Estimated by a model fitted to DFT

{"compound": "4H-SiC", "system": "Ga dopant on a C site neighboring an Au dopant on a Si site", "method": "ML-HSE06", "remark": "shallow levels aren't counted", "(1-/0) acceptor level above the valence band [eV]": 1.2}
{"compound": "wurtzite GaN", "space_group": "P63mc", "system": "I on N's site next to interstitial Ga", "method": "ML-estimated HSE06", "remark": "shallow levels aren't counted", "(1+/3+) transition level above the valence band [eV]": 2.27}
{"compound": "wurtzite AlN", "space_group": "P63mc", "system": "As on N's site next to Be on Al's site", "method": "estimated HSE06", "remark": "shallow levels aren't counted", "(1+/2+) double donor level above the valence band [eV]": 0.98}
{"compound": "β-Ga₂O₃", "space_group": "C2/m", "system": "Y dopant on a Ga site neighboring a Mg dopant on a Ga site", "method": "ML-estimated HSE06", "remark": "shallow levels aren't counted", "(1-/0) acceptor level above the valence band [eV]": 0.85}
{"compound": "monoclinic HfZrO₄", "space_group": "Pc", "system": "W dopant on a Hf site neighboring a Ta dopant on a Hf site, ordered mixed crystal", "method": "estimated HSE06", "remark": "shallow levels aren't counted", "(1+/2+) double donor level above the valence band [eV]": 3.34}
{"compound": "cubic C", "space_group": "Fd3̄m", "system": "F interstitial neighboring Sc at a substitutional site", "method": "surrogate HSE06", "remark": "shallow levels aren't counted", "(0/1+) donor level above the valence band [eV]": 0.06}
{"compound": "rutile GeO₂", "system": "Mn interstitial neighboring a F dopant on an O site", "method": "ML-estimated HSE06", "remark": "shallow levels aren't counted", "(4+/5+) transition level above the valence band [eV]": 0.2}
{"compound": "cubic Sc2O3", "space_group": "Ia-3", "system": "P on Sc's site next to interstitial C", "method": "ML-predicted HSE06", "remark": "shallow levels aren't counted", "(0/2+) transition level above the valence band [eV]": 3.34}
{"compound": "monoclinic HfO₂", "space_group": "P2₁/c", "system": "O-site vacancy neighboring a Li dopant on a Hf site", "method": "ML-predicted HSE06", "remark": "shallow levels aren't counted", "(2-/1-) double acceptor level above the valence band [eV]": 4.77}
{"compound": "β-Si₃N₄", "space_group": "P6₃/m", "system": "Si antisite on the N site neighboring a Ga dopant on a Si site", "method": "surrogate HSE06", "remark": "shallow levels aren't counted", "(1+/2+) double donor level above the valence band [eV]": 1.44}
{"compound": "Si", "system": "Mn interstitial neighboring a Cu interstitial", "method": "ML-HSE06", "remark": "shallow levels aren't counted", "(0/1+) donor level above the valence band [eV]": 0.7}
{"compound": "alpha-Al₂O₃", "system": "Sn dopant on an Al site neighboring a Ca dopant on an Al site", "method": "estimated HSE06", "remark": "shallow levels aren't counted", "(0/1+) donor level above the valence band [eV]": 0.66}
{"compound": "ZnO", "system": "Li interstitial neighboring a Ti dopant on a Zn site", "method": "ML-HSE06", "remark": "shallow levels aren't counted", "(1+/2+) double donor level above the valence band [eV]": 2.33}
{"compound": "2H-MoS₂", "space_group": "P6₃/mmc", "system": "Ni interstitial neighboring a Ni interstitial", "method": "estimated HSE06", "remark": "shallow levels aren't counted", "(0/1+) donor level above the valence band [eV]": 0.68}
{"compound": "monoclinic ZrO2", "space_group": "P21/c", "system": "Fe on Zr's site next to Si on Zr's site", "method": "surrogate HSE06", "remark": "shallow levels aren't counted", "(2-/1-) double acceptor level above the valence band [eV]": 3.27}
{"compound": "monoclinic InGaZnO₄", "space_group": "P2/m", "system": "Na dopant on an In site neighboring an In antisite on the O site, ordered mixed crystal", "method": "estimated HSE06", "remark": "shallow levels aren't counted", "(1+/2+) double donor level above the valence band [eV]": 1.52}